Estimates, from a fitted model

ML-estimated refractive index:
KSCeN | 2.6
MgCd2O3 | 2.1
Ba4LaGaRu2O11 | 2.3
KGd9GaRe3O26 | 2.2
AlAgPHO5 | 1.7
Sn3SO5 | 2.2
KGd(SO4)2 | 1.6
I0.03N1.97H12CaBr4O2 (P42/mnm, tetragonal) | 1.7
RbBH2O3 | 1.5
V2BiIO9 (Pbcm, orthorhombic) | 2.3
Sr3N2 | 2.6
MgBe3O4 | 1.7
ordered Zr0.6Ti0.4SrO3 | 2.2
Ca1.03Mn0.84Mg0.115Fe0.009Sc0.006C2O6 | 1.7
KOsSe4 | 3.1
BaNa2S2O8 | 1.6
AlGe2HO6 | 1.7
SrYZn3GaO7 | 1.9
Ge2Cl2O | 2.0
KBrS3 | 2.0
K2Li4Pt3Cl12O24 | 1.8
Cd0.405Sr0.336Ba0.2072Zn0.0518F2 | 1.5
Ba3MgGe2O8 | 1.8
Mg10Ge3H4Se18 | 2.3
Fe0.975Mn0.018Mg0.005Ca0.0017Sr0.0003CO3 | 1.8
Ge0.2Si0.8O2 | 1.6
Ca2InPN4 | 2.2
Gd7Bi3W6S2O31 | 2.3
AlTlTe2 (C2/c, monoclinic) | 3.3
CNaOP (R3m) | 1.7
NaBe4TaS7 | 2.5
PbS2 | 3.4